Rough figures, taken from calculations and perturbed at random.

The approximate r2SCAN prediction for the metastable transition level ε(3+/2+) measured from the VBM of N on P's site next to a vacancy of In in zinc-blende InP (F-43m) (remark: N_P–v_In(+3) can rearrange into a lower defect; the host may rearrange around N_P–v_In(+3); N_P–v_In can rearrange into a lower defect) is about 0.04 eV.
The metastable transition level ε(0/-) measured from the VBM obtained with approximate r2SCAN for the (Al_{Hf} + N_{O}) complex in monoclinic HfZrO₄ (Pc, an ordered alloy) is about 1.4 eV.
Approximate HSE06 puts the metastable transition level ε(2+/+) measured from the VBM for the (C_{As} + V_{As}) complex in zinc-blende AlAs (F4̄3m) at 1.0 eV.
We consider the (Ge_{La} + N_{O}) complex in A-type La₂O₃ (remark: Ge_La–N_O(+5) may not be converged), for which the approximate HSE06 metastable transition level ε(5+/4+) measured from the VBM is about 1.62 eV.
Using approximate PBE0, we find that the metastable transition level ε(0/-) measured from the VBM for the (Ta_{Zr} + V_{Zr}) complex in monoclinic ZrO₂ (remark: the host may rearrange around Ta_Zr–v_Zr(0)) is about 2.29 eV.
Within the approximate r2SCAN approximation, the metastable transition level ε(7+/6+) measured from the VBM for the (C_{O} + Ti_{Al}) complex in α-Al₂O₃ (R3̄c) (remark: C_O–Ti_Al(+7) may not be converged; the host may rearrange around C_O–Ti_Al(+7)) takes the value about -0.26 eV.
For the (N_{P} + P_{In}) complex in zinc-blende InP, the metastable transition level ε(2+/+) measured from the VBM expected from approximate HSE06 is about 0.58 eV.
The approximate HSE06 metastable transition level ε(+/0) measured from the VBM for interstitial H in Si2N2O (Cmc21) is about 4.34 eV.
Property: metastable transition level ε(2-/3-) measured from the VBM; system: the (Ca_{Zr} + Fᵢ) complex in monoclinic ZrO₂ (P2₁/c) (remark: Ca_Zr–F_i can rearrange into a lower defect); approximate r2SCAN value: about 1.8 eV.
The entry for the (Al_{Hf} + Y_{Hf}) complex in monoclinic HfZrO₄ (Pc, an ordered alloy) records the approximate r2SCAN metastable transition level ε(-/2-) measured from the VBM as about 0.39 eV.
At the approximate r2SCAN level, the metastable transition level ε(-/2-) measured from the VBM for the (F_{O} + F_{O}) complex in wurtzite BeO (P6₃mc) is 7.6 eV.
